* amorphous Nb42In42Zn16 oxide: ML-r²SCAN+rVV10 (remark: a learned potential made the glass) Young's modulus E 91 GPa
* a-Ca–Mo–Zr (57 at.% Ca, 33 at.% Mo and 10 at.% Zr): ML-r²SCAN (remark: a learned potential made the glass; the modulus is about 15% above a fully relaxed glass's) Young's modulus E 26.8 GPa
* a-Co–Fe–Si–B (57 at.% Co, 22 at.% Fe, 3 at.% Si and 18 at.% B): ML-r²SCAN (remark: a learned potential made the glass; the modulus is about 15% above a fully relaxed glass's) Young's modulus E 177 GPa
* glassy lanthanum aluminum oxide (Al/(La+Al) = 0.37): ML-r²SCAN+rVV10 (remark: a learned potential made the glass) Young's modulus E 87 GPa
* glassy Al–Sb–Se (14 at.% Al, 17 at.% Sb and 69 at.% Se): ML-r²SCAN+rVV10 (remark: a learned potential made the glass) Young's modulus E 21.0 GPa
* glassy SiPKOx (Si:P:K = 51:30:19): ML-r²SCAN+rVV10 (remark: a learned potential made the glass) Young's modulus E 39.6 GPa
* glassy Ga–Ge–As–Se (22 at.% Ga, 38 at.% Ge, 23 at.% As and 17 at.% Se): ML-r²SCAN+rVV10 (remark: a learned potential made the glass) Young's modulus E 60 GPa
* glassy Ni–Li–Si–O (71 at.% Ni, 12 at.% Li, 10 at.% Si and 7 at.% O, mass density 3.112 g cm⁻³): ML-r²SCAN+rVV10 (remark: a learned potential made the glass) Young's modulus E 228 GPa